* amorphous Y–Zr–Si–Ta–O (17.8 at.% Y, 7.8 at.% Zr, 5.3 at.% Si, 4.6 at.% Ta and 64.5 at.% O): ML-r²SCAN with HSE06's shift (remark: a learned potential made the glass; this method failed a lab check) predicted Tauc gap energy ET 5.23 eV